Estimates, from a fitted model

compound | ML-estimated band gap [electron volts]
Li2Zn(GeS3)2 3.33
Cs0.6K1.4Zn2Cr3O12 2.20
RbTlS2 2.23
CsSn0.7Ge0.3Br3 1.90
Ba1.812H2.618Br0.6Cl0.4 3.17
Rb2NaBiBr6 2.52
Ag0.9Cl0.1TbO2 3.36
iron cadmium tin sulfide (FeCdSnS4) 1.46
Ca2TeMoO6 3.30
cesium rubidium neodymium selenide (Cs0.95Rb0.05NdSe2) 2.93
Rb3DySe3O12 4.78
cesium molybdenum oxide (Cs2MoO3) 1.75
InMoClO3 2.07
CoSb2O3F2 2.97
V2MnZnAg2O8 (space group P-3) 1.98
GaS0.75Te0.25 2.20